Estimates, from a fitted model

For each compound: ML-estimated polycrystalline Young's modulus [GPa]; ML-estimated highest phonon frequency [cm^-1]
Ga0.05V1.99Fe0.01Al20 (Fd-3m): 123 381
La0.1Ho2.9TaO7: 210 864
B5.85Cd0.15P: 412 1041
Zn0.3Pt1.7: 202 206
Tb3Nb0.7Ta0.3O7: 196 848
Sr2.6Ba0.4As1.5Bi0.49Te0.01: 52 171
La3Si3RhO12: 142 1027
HfV2S7: 48.2 473